Estimates from a network trained on simulations for possibly hypothetical materials

| Crystal | Symmetry | System | Method | Remark | Result |
|---|---|---|---|---|---|
| Li₂MgO₂ | Ibca | Ag interstitial (Agᵢ) | an ML model of the study of a defect (r²SCAN, against HSE06's band edges) | further charges may be stable | ΔHf of the defect at EF = E_VBM + Eg/2 in its most favorable growth limit 3.81 eV |
| LiInGe2O6 | C2/c | - | ML-HSE06 | - | electronic dielectric constant 3.18 |